Predictions of a model fitted to DFT for real and hypothetical materials.

[ML-r²SCAN] ordered Ba0.5Ca0.5Pd5 (Pmmm, orthorhombic): states at Fermi level = 0.93 per eV per atom